glassy 47.3HfO₂-21.2In₂O₃-31.5TeO₂ (mol%) | ML-r²SCAN+rVV10 (remark: a learned potential made the glass) | mass density (ρ): 7.33 g/cm^3
potassium magnesium fluoride (110) (cubic perovskite structure)/palladium(001) interface | ML-r²SCAN+rVV10 (remark: this method failed a lab check) | work of separation: 0.62 J m-2
(011̄2)-oriented Ir₃Sc₂ surface (space group P3̄m1) | ML-DFT (r2SCAN) | surface energy per unit area: 2.12 J m-2
Ba₃Ca₁₃ (space group Amm2) | ML-DFT (r2SCAN) | modulus of rigidity: 7.4 GPa
hafnium oxide (100) (polar orthorhombic hafnia structure)/gallium(010) interface | ML-r²SCAN+rVV10 with HSE06 band edges | n-type barrier height: 1.76 eV
glassy Ge₁₂Sn₁₁Se₄₅Te₃₂ | ML-r²SCAN+rVV10 (remark: a learned potential made the glass) | mass density (ρ): 4.99 g/cm^3
Sr₁₁H₁₄O₄ (space group P2₁) | ML-r²SCAN+rVV10 | m_h*: 5.9 m₀
Ba₈Sb₁₀O₂₇ (space group R3̄), neutral O monovacancy (VO), oxygen chemical potential at its upper limit | ML-DFT (r2SCAN) | ΔE_f: 2.50 eV
Ba₇Sn₁₉O₃₀ (space group P3m1), at 300 kelvin | ML-r²SCAN+rVV10 | κ_lat without phonon-isotope scattering: 1.59 W/mK
glassy Si₀.₈₃Al₀.₁₇O₁.₂₀₉N₀.₄₇ | ML-DFT (r2SCAN) (remark: a learned potential made the glass) | predicted E_gap (incl. tail states): 3.93 eV
film of cubic cadmium telluride (111)B on monoclinic magnesium metagermanate (111̄) | ML-r²SCAN+rVV10 with HSE06 band edges | VBO (film relative to the substrate): 2.80 eV
glassy 55SnO₂-21.5In₂O₃-12.8Ga₂O₃-10.7SiO₂ (mol%) | ML-r²SCAN+rVV10 (remark: a learned potential made the glass) | energy of formation from the elements: -1.90 eV atom⁻¹
yttrium phosphate (100) (zircon structure)/CuPd(110) interface | ML-r²SCAN+rVV10 (remark: this method failed a lab check) | work of separation: 0.85 J m-2
NaOH homobilayer | ML-r²SCAN+rVV10 (remark: this method failed a lab check) | work of separation: 0.379 J m-2
Nb₂SiTe₄ (space group P2₁/c), Ca dopant on a Te site (CaTe), at the allowed chemical potentials that minimize its formation energy | ML-r²SCAN+rVV10 with HSE06 band edges (remark: further charges may be stable) | midgap formation energy: 2.82 eV
glassy 78.8SiO₂-21.2La₂O₃ (mol%) | ML-DFT (r2SCAN) (remark: a learned potential made the glass) | form. energy: -3.22 eV atom⁻¹
In₄Sn₃ (space group P2₁/m) | ML-DFT (r2SCAN) | bare plasma frequency ω_pl: 7.07 eV
glassy H₄₇Si₁₆Zn₂₂B₁₅ (2.153 g/cm3) | ML-r²SCAN+rVV10 (remark: a learned potential made the glass) | energy of formation from the elements: 0.13 eV atom⁻¹
film of triclinic calcium pyrovanadate (101) on monoclinic niobium pentoxide (100) | ML-r²SCAN+rVV10 with HSE06 band edges | VBO (film relative to the substrate): 0.18 eV
Bi₂Se₂Te homobilayer | ML-r²SCAN+rVV10 (remark: this method failed a lab check) | work of separation: 0.292 J m-2
amorphous Si63La29Al8 oxynitride with 59% N | ML-DFT (r2SCAN) (remark: a learned potential made the glass) | DC dielectric constant: 13.9
Fe₃Co₄Al (space group R3m) | ML-DFT (r2SCAN) | intrinsic resistivity at 300 K: 5.3 uOhm cm
NaCu₃V₂O₆ (space group C2/m) | ML-DFT (r2SCAN) | modulus of rigidity: 48.5 GPa
CuLa4ON4 (space group I4/m) | ML-DFT (r2SCAN) | CBM effective mass: 1.67 m₀
(001)-oriented Ca₂Cr₂O₅ surface (space group Pnma) | an ML model of the study of adsorption in HSE06 (starting from r²SCAN's structures) | OH adsorption energy (HSE06): -0.80 eV
6H-SiC(0001) contacted by ZrRu₂ | ML-r²SCAN with HSE06 band edges (remark: this method failed a lab check) | n-type barrier height: 0.85 eV
amorphous As82Ta18 oxynitride with 22% N | an ML model of a learned potential | mass density (ρ): 4.71 g/cm^3
HfTi₂O (space group Cmmm) | ML-DFT (r2SCAN) | modulus of rigidity: 102 GPa
Ni2P5O15 (space group P2/c) | ML-DFT (r2SCAN) | bulk modulus B_0: 53 GPa
PdSnS (space group Pca2₁) | ML-DFT (r2SCAN) | static dielectric constant ε_0: 32.9
MgZrO₃ (space group Pnma) | ML-r²SCAN, without spin-orbit coupling, over all directions | CBM effective mass: 1.23 m₀
Sc4AlGa3Te8Se4 (space group Cc) | ML-r²SCAN+rVV10 | m_h*: 0.73 m₀